At the ML-r2SCAN+rVV10 level, a-Se50Te43Ge7 (remark: a learned potential made the glass) shows an average coordination number of 2.3.